These calculated values have been blurred a little, so none is exact

With approximate HSE06, we obtain for H at an interstitial site next to H at an interstitial site in m-ZrO2 a binding energy (positive if they attract) (H_i(+1) + H_i(+1) → H_i–H_i(+2)) of 0.05 eV.
Calculations on one Ga atom in place of a host Si atom and Mg at a site normally held by Si on neighbouring sites in 4H-SiC with approximate HSE06 yield a complex binding energy, Ga_Si(-1) + Mg_Si(-2) → Ga_Si–Mg_Si(-3) of -1.11 eV.
With approximate HSE06, we obtain for the 1NN complex of Al at a site normally held by Hf with Li at an interstitial site in monoclinic HfO2 (remark: some electrons of Al_Hf–Li_i(-1) may be the host's own) a fixed-charge binding energy for Al_Hf(-1) + Li_i(0) → Al_Hf–Li_i(-1) of 0.96 eV.
With approximate HSE06, we obtain for a complex of Ge replacing a Si atom and interstitial F in silicon a location of ε(+1/-1) above the valence band edge of 1.1 eV.
With approximate HSE06, we obtain for the P_N substitutional defect next to substitutional Cd on the Ga site in wurtzite GaN in P63mc (remark: Cd_Ga–P_N can rearrange into a lower defect) a complex binding energy for total charge -1 of -0.22 eV.
With approximate HSE06, we obtain for calcium substituting for gallium next to an oxygen vacancy in β-Ga2O3 a fixed-charge binding energy (q = -1) of 0.63 eV.
With approximate HSE06, we obtain for the C_O-Ga_Al pair in alpha-Al2O3 in R-3c a fixed-charge binding energy for C_O(-1) + Ga_Al(0) → C_O–Ga_Al(-1) of 0.6 eV.
With approximate HSE06, we obtain for Ga on Al's site next to Zn on Al's site in 2H-AlN a +1/0 level, VBM-referenced of -0.03 eV.
With approximate HSE06, we obtain for Hf substituting for Si as a nearest neighbour of substitutional C on the O site in alpha-quartz SiO2 (remark: C_O–Hf_Si(+3) has rearranged away from the named sites; C_O–Hf_Si(+3) may not be converged; C_O–Hf_Si(+2) may not be converged; the host may rearrange around C_O–Hf_Si(+2); the host may rearrange around C_O–Hf_Si(+3)) a position of the +3/+2 level above the VBM of 0.68 eV.